# A fitted model's guesses for materials that may not exist (not calculations)

[ML-rev-vdW-DF2] Ta4V2FeSe2(112) (No. 139): electron work function = 3.99 eV
[ML-r2SCAN] CoPd2Te2(01-12) (No. 166): electron work function = 4.75 eV
[ML-r2SCAN+rVV10] La2AsN(02-21) (No. 166): electron work function = 3.06 eV
[ML-r2SCAN] AgPd4O5(121) (No. 84): electron work function = 5.48 eV
[ML-r2SCAN+rVV10] Ho2Pt(110) (No. 71): electron work function = 3.33 eV
[ML-r2SCAN] SrRhB(100) (No. 129): electron work function = 3.04 eV
[ML-LDA] Ir2S(100) (No. 57): electron work function = 5.50 eV
[ML-r2SCAN] Cu6Ni3Pd9Au2 (Immm), (103) surface: electron work function = 4.80 eV
[ML-r2SCAN] SmV2Zr6 (P-31m), (0001) surface: electron work function = 3.07 eV
[ML-r2SCAN+rVV10] ZnNi6Si2 (C2/m), (20-1) surface: electron work function = 4.80 eV
[ML-r2SCAN] YFe(001) (No. 141): electron work function = 2.94 eV
[ML-r2SCAN+D4] Zn (Fm-3m), (111) surface: electron work function = 4.26 eV